Estimated by a model fitted to DFT

| formula | theory | remark | work of separation [J/m²] |
|---|---|---|---|
| tetragonal WSi₂(001)/tetragonal NbP(103) stack | surrogate r²SCAN+rVV10 | - | 2.55 |
| cubic LaS(100)/rhombohedral Ti₈C₅(011̄2) stack | surrogate r²SCAN+rVV10 | - | 1.57 |
| orthorhombic Ag₃Sn(021)/tetragonal SnO₂(101) stack | surrogate r²SCAN+rVV10 | this method failed a lab check: work of separation | 1.16 |
| cubic GaSb(110)/tetragonal CuGaS₂(110) stack | surrogate r²SCAN+rVV10 | - | 0.53 |
| hexagonal Mg(101̄0)/1T-PtTe₂(0001) stack | surrogate r²SCAN+rVV10 | - | 0.89 |
| body-centered tetragonal In(110)/fcc Pd(110) stack | surrogate r²SCAN+rVV10 | - | 3.71 |
| cubic ScPt₃(111)/Heusler Co₂FeSi(110) stack | surrogate r²SCAN+rVV10 | - | 3.88 |
| Fd-3m LiGa(111) on R-3m RbLaO2(0001) | surrogate r²SCAN+rVV10 | this method failed a lab check: work of separation | 0.27 |
| Fm-3m Ag(111) on Fm-3m SrCl2(110) | surrogate r²SCAN+rVV10 | this method failed a lab check: work of separation | 0.47 |
| orthorhombic PtSi(100)/stannite Cu₂CdSnTe₄(101) stack | surrogate r²SCAN+rVV10 | this method failed a lab check: work of separation | 1.42 |
| Im-3m Ra(100) on P6222 NbGe2(10-10) | surrogate r²SCAN+rVV10 | - | 1.88 |
| hexagonal Hf(0001)/α-BiTaO₄(010) stack | surrogate r²SCAN+rVV10 | this method failed a lab check: work of separation | 2.28 |
| Fm-3m NaCl(110) on I41/amd TiO2(112) | surrogate r²SCAN+rVV10 | - | 0.32 |
| Cmcm ZrTe5(010) on Fm-3m Ir(100) | surrogate r²SCAN+rVV10 | - | 1.96 |
| β-PbF₂(111)/orthorhombic ThS₂(001) stack | surrogate r²SCAN+rVV10 | - | 1.11 |
| Fm-3m ThSe(100) on Pm-3m LuMg(100) | surrogate r²SCAN+rVV10 | - | 1.53 |
| I4/mmm SrGa4(101) on C2/m TaSb2(20-1) | surrogate r²SCAN+rVV10 | - | 1.39 |
| cubic ZrO₂(111)/monoclinic PrCuS₂(001) stack | surrogate r²SCAN+rVV10 | - | 0.91 |
| γ′-Cu₃Al(100)/hexagonal Nb₅N₆(101̄2) stack | surrogate r²SCAN+rVV10 | - | 2.06 |
| hexagonal Be(0001)/orthorhombic InVO₄(011) stack | surrogate r²SCAN+rVV10 | this method failed a lab check: work of separation | 1.36 |
| cubic LuPd(110)/pyrite-type CuS₂(110) stack | surrogate r²SCAN+rVV10 | - | 3.75 |
| film of CoAl(110) on MoN-terminated MoN(112̄0) | surrogate r²SCAN+rVV10 | this method has passed no lab check, and failed one on pairs that react | 3.28 |
| tetragonal CuAu(001)/hexagonal Co(101̄1) stack | surrogate r²SCAN+rVV10 | - | 3.55 |
| K(110) on MoN(10−11) (δ-MoN structure) | surrogate r²SCAN+rVV10 | this method has passed no lab check, and failed one on pairs that react | 1.09 |
| Fm-3m Au(100) on R-3m RbSmS2(0001) | surrogate r²SCAN+rVV10 | this method failed a lab check: work of separation | 0.39 |
| cubic TiC(100)/cubic V₃Ge(100) stack | surrogate r²SCAN+rVV10 | - | 2.9 |
| body-centered tetragonal In(101)/α2-Ti₃Al(101̄0) stack | surrogate r²SCAN+rVV10 | - | 2.66 |
| Fm-3m ThN(100) on Fm-3m Ir(111) | surrogate r²SCAN+rVV10 | - | 3.69 |
| P-3m1 Hf2N2S(0001) on Cmcm CaSO4(100) | surrogate r²SCAN+rVV10 | - | 0.77 |
| tetragonal SrMoO₄(112)/CdSb-type ZnAs(100) stack | surrogate r²SCAN+rVV10 | - | 0.53 |
| film of La(001) on ScB₂(101̄1) | surrogate r²SCAN+rVV10 | this method has passed no lab check, and failed one on pairs that react | 2.18 |
| Cu3Au(111) on BaO(001) (rock salt structure) | surrogate r²SCAN+rVV10 | this method failed a lab check: a work of adhesion's change between two substrates | 0.84 |